Estimated by a model fitted to DFT

Crystal, Functional, Remark, Result
Fm-3m KF(100) on Pnma SrV2O6(001), ML-estimated r2SCAN+rVV10, -, separation work 0.34 J m-2
TiO2(101) (I4_1/amd) covered by Cs2PbCl6(110), ML-estimated r2SCAN+rVV10, -, separation work 0.34 J m-2
trigonal Pr2O3(0001) covered by Pt2Si(112), ML-estimated r2SCAN+rVV10, this method failed a lab check: work of separation, separation work 1.44 J m-2
GaAsO4(01-12) covered by Ta5Si3(110), ML-estimated r2SCAN+rVV10, this method failed a lab check: work of separation, separation work 3.23 J m-2
ZnSe(110) covered by ThSe(100), ML-estimated r2SCAN+rVV10, this method failed a lab check: work of separation, separation work 0.77 J m-2
P6/mmm SrAg5(10-10) on P63/mmc Zr3Al3C5(0001), ML-estimated r2SCAN+rVV10, -, separation work 2.03 J m-2
Gd2Ti2O7(100) covered by Ta4N5(001), ML-estimated r2SCAN+rVV10, this method failed a lab check: work of separation, separation work 2.04 J m-2
Ce(001) bonded to TaSi2(0001) (C40 structure), ML-estimated r2SCAN+rVV10, "this method has passed no lab check, and failed one on pairs that react", ideal work of separation (W_sep) 3.05 J m-2
Ba2ZnO3(001) covered by RuAl(100), ML-estimated r2SCAN+rVV10, this method failed a lab check: work of separation, separation work 1.67 J m-2
Mo2C(010) covered by V3S(110), ML-estimated r2SCAN+rVV10, -, separation work 4.06 J m-2
rhombohedral LaAlO3(10-14) covered by YIr2(110), ML-estimated r2SCAN+rVV10, this method failed a lab check: work of separation, separation work 1.72 J m-2
Fm-3m PtSn2(110) on Pnma CaH2(100), ML-estimated r2SCAN+rVV10, this method failed a lab check: work of separation, separation work 0.87 J m-2
SnS(100) covered by Zr3O(10-11), ML-estimated r2SCAN+rVV10, this method failed a lab check: work of separation, separation work 2.1 J m-2
SrAg5(0001) covered by Li(100), ML-estimated r2SCAN+rVV10, -, separation work 1.66 J m-2
Cu2ZnGeSe4(001) covered by CoPt(001), ML-estimated r2SCAN+rVV10, this method failed a lab check: work of separation, separation work 2.34 J m-2
I41/amd BaCu2O2(112) on P-62m SrAs(10-10), ML-estimated r2SCAN+rVV10, -, separation work 1.7 J m-2
K(111) covered by Pd(100), ML-estimated r2SCAN+rVV10, -, separation work 1.53 J m-2
Pr2O2Te(101) covered by Pt2Te3(0001), ML-estimated r2SCAN+rVV10, this method failed a lab check: work of separation, separation work 0.48 J m-2
CdCN2(01-12) covered by Re(10-10), ML-estimated r2SCAN+rVV10, this method failed a lab check: work of separation, separation work 1.56 J m-2
ScVO4(101) covered by Pd3Te2(010), ML-estimated r2SCAN+rVV10, this method failed a lab check: work of separation, separation work 0.66 J m-2
Si3Ge(110) [diamond structure (100)] covered by ZnGeAs2(100), ML-estimated r2SCAN+rVV10, -, separation work 2.89 J m-2
MoB(001) covered by FePt(100), ML-estimated r2SCAN+rVV10, -, separation work 4.74 J m-2
trigonal GeO2(10-10) covered by MgAl2C2(0001), ML-estimated r2SCAN+rVV10, -, separation work 2.46 J m-2
Os(0001) bonded to ReB2(10−10) (rhenium diboride structure), ML-estimated r2SCAN+rVV10, "this method has passed no lab check, and failed one on pairs that react", ideal work of separation (W_sep) 5.23 J m-2
Ta4N5(001) covered by PtTe2(0001), ML-estimated r2SCAN+rVV10, -, separation work 1.1 J m-2
Ti3InN(100) covered by Th(111), ML-estimated r2SCAN+rVV10, -, separation work 2.78 J m-2
Tc(0001) covered by Au(111), ML-estimated r2SCAN+rVV10, -, separation work 3.28 J m-2
Zn3Mo2O9(001) covered by LuTaO4(010), ML-estimated r2SCAN+rVV10, -, separation work 1.29 J m-2
Ti(0001) covered by TaGe2(0001), ML-estimated r2SCAN+rVV10, -, separation work 4.82 J m-2
GdScO3(001) covered by BaMgF4(010), ML-estimated r2SCAN+rVV10, -, separation work 1.27 J m-2
BeAl2O4(100) covered by Pt(111), ML-estimated r2SCAN+rVV10, this method failed a lab check: work of separation, separation work 1.57 J m-2
Fm-3m HfN(100) on Fd-3m Pd13Te3(100), ML-estimated r2SCAN+rVV10, -, separation work 3.21 J m-2